{"formula": "Bi in Rh at 400 K", "xc": "ML-DFT (r2SCAN)", "Gibbs free energy of grain boundary segregation [eV]": -0.97}
{"formula": "Sn in hcp Co at 600 K", "xc": "ML-DFT (r2SCAN)", "Gibbs free energy of grain boundary segregation [eV]": -0.56}
{"formula": "Mn in Ta at 500 K", "xc": "ML-DFT (r2SCAN)", "Gibbs free energy of grain boundary segregation [eV]": -0.71}
{"formula": "technetium in copper at 400 K", "xc": "ML-DFT (r2SCAN)", "Gibbs free energy of grain boundary segregation [eV]": -0.31}
{"formula": "Ba in Co at 600 K", "xc": "ML-DFT (r2SCAN)", "Gibbs free energy of grain boundary segregation [eV]": -2.21}
{"formula": "Ti in Ir at 600 K", "xc": "ML-DFT (r2SCAN)", "Gibbs free energy of grain boundary segregation [eV]": -0.21}
{"formula": "potassium in nickel at 900 K", "xc": "ML-DFT (r2SCAN)", "Gibbs free energy of grain boundary segregation [eV]": -1.96}
{"formula": "I in Pt at 700 K", "xc": "ML-DFT (r2SCAN)", "Gibbs free energy of grain boundary segregation [eV]": -1.00}